Machine-learning estimates for possibly hypothetical materials (not simulated directly).

Task: estimate the ML-r2SCAN meta-GGA result for the Zr₂Ag (133) surface [#70].
Answer: E_surf 1.6 J/m²